Machine-learning estimates (not simulated directly)

[an ML model of a dielectric-dependent hybrid + spin-orbit coupling] SrTiO3/SrSn0.5Ti0.5O3 heterostructure grown on GdScO3(001) (remark: this method failed a lab check): conduction band offset (second layer relative to the first layer) = 1.17 eV
[an ML model of a dielectric-dependent hybrid + spin-orbit coupling] CaZrO3/BaZr0.75Ge0.25O3 heterostructure grown on K0.5Ag0.5TaO3(001) (remark: this method failed a lab check): conduction band offset (second layer relative to the first layer) = -0.62 eV